Estimates for ideal, clean interfaces

tetragonal Pd4Se(100)/orthorhombic lanthanum indate (100) interface by ML-predicted r2SCAN+rVV10 (remark: this method failed a lab check: work of separation) => work of separation W_sep 1.57 J/m²
R-3c AlF3(0001) on P-3m1 CaMg2Sb2(0001) by ML-predicted r2SCAN+rVV10 => work of separation W_sep 1.2 J/m²
cubic MgPd(100)/cubic TbHg(110) interface by ML-predicted r2SCAN+rVV10 => work of separation W_sep 2.76 J/m²
hexagonal titanium(10-10)/cubic sodium selenide (111) interface by ML-predicted r2SCAN+rVV10 (remark: this method failed a lab check: work of separation) => work of separation W_sep 0.94 J/m²
cubic iridium(110)/cubic lanthanum nitride (100) interface by ML-predicted r2SCAN+rVV10 (remark: this method failed a lab check: work of separation) => work of separation W_sep 2.84 J/m²
I4/mmm MoSi2(101) on Fm-3m Ag(100) by ML-predicted r2SCAN+rVV10 => work of separation W_sep 2.38 J/m²
tetragonal tin dioxide (100)/α-BiNbO4(110) interface by ML-predicted r2SCAN+rVV10 => work of separation W_sep 1.58 J/m²
monoclinic Nb6C5(11-1)/orthorhombic copper antimony disulfide (001) interface by ML-predicted r2SCAN+rVV10 (remark: this method failed a lab check: work of separation) => work of separation W_sep 2.66 J/m²
hexagonal Hf5Ge3(10-10)/double perovskite tricalcium tungstate (010) interface by ML-predicted r2SCAN+rVV10 (remark: this method failed a lab check: work of separation) => work of separation W_sep 2.57 J/m²
B2 HoRh(111)/L12 NbIr3(111) interface by ML-predicted r2SCAN+rVV10 => work of separation W_sep 3.97 J/m²
P-421c Pd4Se(110) on Pm-3m TiRu(100) by ML-predicted r2SCAN+rVV10 => work of separation W_sep 5.22 J/m²
Pm-3m FeRh(110) on Pnma Ni2Ge(100) by ML-predicted r2SCAN+rVV10 => work of separation W_sep 3.44 J/m²
tetragonal Nb4N5(100)/hexagonal rhenium(10-10) interface by ML-predicted r2SCAN+rVV10 => work of separation W_sep 3.28 J/m²
Cr(110) on TiSi-ended Ti5Si3(0001) (Mn5Si3 structure) by ML-predicted r2SCAN+rVV10 (remark: this method has passed no lab check, and failed one on pairs that react) => work of separation W_sep 3.66 J/m²
hexagonal vanadium phosphide (10-10)/cubic YPt3(110) interface by ML-predicted r2SCAN+rVV10 => work of separation W_sep 3.57 J/m²
P42/mnm CoGa3(001) on P3121 IrGe4(10-11) by ML-predicted r2SCAN+rVV10 => work of separation W_sep 2.42 J/m²
iridium(001) on top of vanadium monoboride (101) (CrB structure) by ML-predicted r2SCAN+rVV10 (remark: this method has passed no lab check, and failed one on pairs that react) => work of separation W_sep 5.41 J/m²
tetragonal zinc germanium arsenide (110)/tetragonal CdZnTe2(100) [zincblende (110)] interface by ML-predicted r2SCAN+rVV10 => work of separation W_sep 0.49 J/m²
orthorhombic iridium monosilicide (010)/hexagonal NdGa2(10-11) interface by ML-predicted r2SCAN+rVV10 => work of separation W_sep 2.92 J/m²
monoclinic CuAl(10-1)/hexagonal LaZn5(0001) interface by ML-predicted r2SCAN+rVV10 => work of separation W_sep 2.59 J/m²
orthorhombic hafnium disilicide (010)/rhombohedral zinc metatitanate (0001) interface by ML-predicted r2SCAN+rVV10 (remark: this method failed a lab check: work of separation) => work of separation W_sep 1.85 J/m²
P4/mbm Mo3B2(100) on P42/mnm RuO2(100) by ML-predicted r2SCAN+rVV10 => work of separation W_sep 4.09 J/m²
bcc niobium(110)/orthorhombic RuGa2(111) interface by ML-predicted r2SCAN+rVV10 (remark: this method failed a lab check: work of separation) => work of separation W_sep 3.26 J/m²
Pm-3m YZn(111) on Pm-3m NbO(100) by ML-predicted r2SCAN+rVV10 => work of separation W_sep 3.01 J/m²
cubic ZrRu(111)/rhombohedral RbHoSe2(10-11) interface by ML-predicted r2SCAN+rVV10 (remark: this method failed a lab check: work of separation) => work of separation W_sep 1.42 J/m²
P63mc BeO(10-10) on Pna21 CdP2(100) by ML-predicted r2SCAN+rVV10 => work of separation W_sep 0.46 J/m²
Pbca HfO2(010) on Pm-3m Sr3BiN(110) by ML-predicted r2SCAN+rVV10 => work of separation W_sep 1.06 J/m²
I4/mmm Sr4P2O(001) on C2/c ZnSiO3(110) by ML-predicted r2SCAN+rVV10 => work of separation W_sep 1.51 J/m²
cubic LaPt2(100)/palmierite-type barium orthovanadate (01-15) interface by ML-predicted r2SCAN+rVV10 (remark: this method failed a lab check: work of separation) => work of separation W_sep 1.26 J/m²
hexagonal palladium monotelluride (0001)/cubic gallium antimonide (110) interface by ML-predicted r2SCAN+rVV10 (remark: this method failed a lab check: work of separation) => work of separation W_sep 1.21 J/m²
orthorhombic palladium monogermanide (101)/tetragonal Ba2HfS4(001) interface by ML-predicted r2SCAN+rVV10 (remark: this method failed a lab check: work of separation) => work of separation W_sep 0.86 J/m²
orthorhombic Ba2PdF6(100)/cation-ordered rock-salt lithium orthoniobate (100) interface by ML-predicted r2SCAN+rVV10 => work of separation W_sep 0.69 J/m²